Surrogate-model predictions

Q: What does surrogate r2SCAN+rVV10 give for P-6m2 WN(10-12) on Fm-3m Ir(110)?
A: The ideal work of separation (W_sep) is 5.67 J/m².